Machine-learning estimates, not calculations

When BaAgSb(10-12) (P63/mmc) with a Ni(111) (Fm-3m) overlayer is calculated with ML-predicted r2SCAN+rVV10 (remark: this method failed a lab check: work of separation), the work of separation is 1.93 J/m².
When Mo3Si(100) (Pm-3n) with a ZrH2(101) (I4/mmm) overlayer is calculated with ML-predicted r2SCAN+rVV10, the work of separation is 2.82 J/m².
We ran ML-predicted r2SCAN+rVV10 on CdS(100) (F-43m) with a Rh(100) (Fm-3m) overlayer (remark: this method failed a lab check: work of separation) and found that its work of separation is 2.82 J/m².
When CdS(110) (F-43m) with a PdCoO2(01-12) (R-3m) overlayer is calculated with ML-predicted r2SCAN+rVV10 (remark: this method failed a lab check: work of separation), the work of separation is 1.09 J/m².
We ran ML-predicted r2SCAN+rVV10 on Ge(100) (Fd-3m) with a TiAl(001) (P4/mmm) overlayer (remark: this method failed a lab check: work of separation) and found that its work of separation is 4.04 J/m².
When Zn(0001) (P63/mmc) with a Co2Al9(001) (P21/c) overlayer is calculated with ML-predicted r2SCAN+rVV10, the work of separation is 1.97 J/m².
When TiPtGe(100) (F-43m) with an Y2BiO2(001) (I4/mmm) overlayer is calculated with ML-predicted r2SCAN+rVV10 (remark: this method failed a lab check: work of separation), the work of separation is 2.57 J/m².
When Bi2Se3(0001) (R-3m) with a Zr2N2S(0001) (P63/mmc) overlayer is calculated with ML-predicted r2SCAN+rVV10, the work of separation is 0.29 J/m².
When Te2SO7(010) (Pmn21) with a MoSi2(101) (I4/mmm) overlayer is calculated with ML-predicted r2SCAN+rVV10 (remark: this method failed a lab check: work of separation), the work of separation is 0.85 J/m².
We ran ML-predicted r2SCAN+rVV10 on Au(110) (Fm-3m) with a Hf(10-10) (P63/mmc) overlayer and found that its work of separation is 4.17 J/m².
When P6222 TaGe2(10-10) on Pm-3n V3Ge(110) is calculated with ML-predicted r2SCAN+rVV10, the work of separation is 5.01 J/m².
When RbYS2(0001) (R-3m) with a Ni(100) (Fm-3m) overlayer is calculated with ML-predicted r2SCAN+rVV10 (remark: this method failed a lab check: work of separation), the work of separation is 0.34 J/m².